These calculated values have been blurred a little, so none is exact.

The table lists the approximate r2SCAN lowest energy found relative to the nearest-neighbour configuration for defects 4.22 Å apart in charge state -1 for N on O's site next to Si on Hf's site in HfO2 (Pca21) as about 0.3 eV.
In the approximate r2SCAN description of the complex formed by an O monovacancy and N replacing O in monoclinic zirconium dioxide (#14), the lowest energy found relative to the nearest-neighbour configuration for defects 4.64 Å apart in charge state +1 is 0.68 eV.
The lowest energy found relative to the nearest-neighbour configuration for defects 3.89 Å apart in charge state -2 obtained with approximate r2SCAN for B on Si's site next to B on Si's site in beta-Si3N4 (P63/m) is about -0.2 eV.
For the lowest energy found relative to the nearest-neighbour configuration for defects 5.91 Å apart in charge state +1 of P on In's site next to Zn on In's site in zinc-blende InP (F-43m), approximate r2SCAN yields about 0.28 eV.
Based on approximate r2SCAN, the lowest energy found relative to the nearest-neighbour configuration for defects 3.64 Å apart in charge state -1 for the complex formed by Sc replacing Al and C replacing N in wurtzite aluminum nitride is estimated at -0.10 eV.
The predicted lowest energy found relative to the nearest-neighbour configuration for defects 3.98 Å apart in charge state -2 for N on S's site next to Ta on Mo's site in 2H-MoS2 (P63/mmc), using approximate r2SCAN, is -0.2 eV.
The table lists the approximate r2SCAN lowest energy found relative to the nearest-neighbour configuration for defects 4.52 Å apart in charge state +2 for the complex formed by substitutional P and substitutional P in diamond cubic silicon as -0.50 eV.
The predicted lowest energy found relative to the nearest-neighbour configuration for defects 4.37 Å apart in charge state +1 for the complex formed by Y replacing Al and Ge replacing Al in w-aluminum nitride, using approximate r2SCAN, is about 0.26 eV.
Density functional theory with approximate r2SCAN puts the lowest energy found relative to the nearest-neighbour configuration for defects 4.56 Å apart in charge state 0 for the complex formed by N replacing O and F replacing O in rhombohedral LAO at about -0.19 eV.
Estimated lowest energy found relative to the nearest-neighbour configuration for defects 3.55 Å apart in charge state +1 for N on O's site next to W on Hf's site in HfZrO4 (Pc, an ordered alloy) (remark: a level of N_O–W_Hf may be missing) (approximate r2SCAN): 1.68 eV.
What does approximate r2SCAN give for the lowest energy found relative to the nearest-neighbour configuration for defects 4.54 Å apart in charge state 0 of C on N's site next to Ge on Ga's site in wurtzite GaN (P63mc)? 0.7 eV.
For the complex formed by a S monovacancy and W replacing Mo in 2H-molybdenum disulphide (#194), the lowest energy found relative to the nearest-neighbour configuration for defects 3.98 Å apart in charge state 0 at the approximate r2SCAN level of theory is about -0.17 eV.
Evaluating the lowest energy found relative to the nearest-neighbour configuration for defects 4.64 Å apart in charge state -4 for the complex formed by a La monovacancy and N replacing O in rhombohedral LAO (#167) with approximate r2SCAN gives about 0.16 eV.
